Output of a DFT surrogate for possibly hypothetical materials:

ML-r²SCAN+rVV10 shifted to the HSE06 gap run on Bi2Ra2O2S3 (I-4) finished: direct absorption edge (α = 1 μm⁻¹) = 2.39 eV
ML-r²SCAN+rVV10 shifted to the HSE06 gap run on ScHSe2 (P6_3/mmc) finished: direct absorption edge (α = 1 μm⁻¹) = 2.62 eV
ML-r²SCAN shifted to the HSE06 gap run on Al4Gd4O11 (Pm) finished: direct absorption edge (α = 1 μm⁻¹) = 2.47 eV
ML-r²SCAN+rVV10 shifted to the HSE06 gap run on InGaBaTe4 (P4/nbm) finished: direct absorption edge (α = 1 μm⁻¹) = 2.18 eV